Output of a DFT surrogate for possibly hypothetical materials (not first-principles results):

We ran ML-r2SCAN with HSE06 band edges on a F atom occupying an O lattice site in Ca4P6O19 (P-1) (remark: further charges may be stable) and found that its trap level E_t − E_v (+1/0) is 4.65 eV.